RuSb contact to germanium(110) / ML-r2SCAN with HSE06 band edges (remark: this method failed a lab check) / electron Schottky barrier 0.60 eV
PtSb contact to cadmium selenide (0001̄) / ML-r2SCAN with HSE06 band edges (remark: this method failed a lab check) / electron Schottky barrier 0.28 eV
Zr2Cu on InP(001) / ML-r2SCAN with HSE06 band edges (remark: this method failed a lab check) / electron Schottky barrier 0.23 eV
erbium monosilicide contact to AlGaN₂(0001) / ML-r2SCAN with HSE06 band edges (remark: this method failed a lab check; 4f levels left out) / electron Schottky barrier 0.86 eV
Ir₂Si contact to cadmium telluride (001) / ML-r2SCAN with HSE06 band edges (remark: this method failed a lab check) / electron Schottky barrier 0.53 eV
TiGa₃ contact to Ga₂AsSb(001) / ML-r2SCAN with HSE06 band edges (remark: this method failed a lab check) / electron Schottky barrier 0.12 eV
Nb3Au on Ge(001) / ML-r2SCAN with HSE06 band edges (remark: this method failed a lab check) / electron Schottky barrier 0.49 eV
HfGa₃ contact to β-Ga₂O₃(001) / ML-r2SCAN with HSE06 band edges (remark: this method failed a lab check) / electron Schottky barrier 0.08 eV
ErPt₂ contact to Cd₂SeTe(001) / ML-r2SCAN with HSE06 band edges (remark: this method failed a lab check; 4f levels left out) / electron Schottky barrier -0.15 eV
VIr contact to boron arsenide (110) / ML-r2SCAN with HSE06 band edges (remark: this method failed a lab check) / electron Schottky barrier 1.41 eV
PtZn contact to InGaP₂(001) / ML-r2SCAN with HSE06 band edges (remark: this method failed a lab check) / electron Schottky barrier 0.84 eV
Au5Sn on In2AsP(001) / ML-r2SCAN with HSE06 band edges (remark: this method failed a lab check) / electron Schottky barrier 0.06 eV
V₃Pt contact to silicon(001), with Li segregation / ML-r2SCAN with HSE06 band edges (remark: this method failed a lab check) / electron Schottky barrier 0.46 eV
scandium arsenide contact to c-BN(110) / ML-r2SCAN with HSE06 band edges (remark: this method failed a lab check) / electron Schottky barrier 2.82 eV
ScRh₃ contact to F-terminated diamond(001) / ML-r2SCAN with HSE06 band edges (remark: this method failed a lab check) / electron Schottky barrier 0.77 eV
Sr₅Si₃ contact to SiGe(001) / ML-r2SCAN with HSE06 band edges (remark: this method failed a lab check) / electron Schottky barrier 0.63 eV